Machine-learning estimates, not calculations

Compound	Space group	System	Functional	Remark	Result
YOF	R-3m	-1 state of As_i, rhombohedral	surrogate r2SCAN	-	diffusion barrier 1.19 eV
alpha-Al2O3	R-3c	C on Al's site next to Nb on Al's site	ML-estimated HSE06	-	neutral complex dissociation energy 2.24 eV
wurtzite ZnO	-	Ag on interstitial sites [+2]	ML-r2SCAN	-	migration barrier 0.52 eV
4H-SiC	-	Al on C's site next to P on C's site	ML-HSE06	-	binding energy (positive if they attract) (Fermi level at mid-gap) 0.33 eV
InP	F-43m	Cr_int(+2), zinc-blende	ML-estimated r2SCAN	-	kinetic barrier to long-range diffusion 0.98 eV
ZrO2	P42/nmc	Ta_Zr-V_Zr pair, q = -3, tetragonal	estimated r2SCAN	-	migration energy 3.38 eV
InGaZnO4	P2/m	complex of Mn substituting for In and a Zn_Ga substitution, an ordered alloy	surrogate HSE06	-	pair binding energy (Mn_In(+1) + Zn_Ga(-1) → Mn_In–Zn_Ga(0)) 0.45 eV
zinc-blende GaP	-	B on Ga's site next to a vacancy of Ga	estimated HSE06	-	pair binding energy (B_Ga(0) + v_Ga(-3) → B_Ga–v_Ga(-3)) 0.08 eV
2H-WS2	P63/mmc	Ca-on-W substitution immediately neighbouring the Ca-on-W substitution	ML-estimated HSE06	shallow levels aren't counted	E(0/-1) − E_VBM 0.65 eV
β-Si3N4	-	nearest-neighbour pair of a vacancy left by a missing Si atom and Sc substituting for Si	ML-estimated HSE06	-	complex binding energy for total charge -5 -1.27 eV
bixbyite Sc2O3	-	Al on Sc's site next to Br on O's site	surrogate HSE06	shallow levels aren't counted	CBM-referenced depth of ε(+1/-1) 0.56 eV
SiGe, ordered as zinc blende (the real alloy is random)	-	Ga occupying one Si site immediately neighbouring the Ba_Si substitutional defect	surrogate HSE06	shallow levels aren't counted	(-1/-2) level measured from the valence band maximum 0.91 eV
2H-WSe2	P63/mmc	interstitial Be next to Cl substituting for Se	ML-predicted HSE06	-	charge-neutral pair binding energy 0.53 eV
wurtzite AlN	-	W on Al's site next to Zn on Al's site	ML-HSE06	shallow levels aren't counted	thermodynamic charge transition level (+1/0) from the valence band 3 eV
rutile TiO2	-	Zn on Ti's site next to interstitial K	ML-estimated HSE06	shallow levels aren't counted	CBM-referenced depth of ε(+2/+1) 3.19 eV
diamond cubic Si	-	Sb on Si's site next to interstitial Mn	ML-HSE06	-	charge-conserving binding energy for Sb_Si(+1) + Mn_i(0) → Sb_Si–Mn_i(+1) 0.07 eV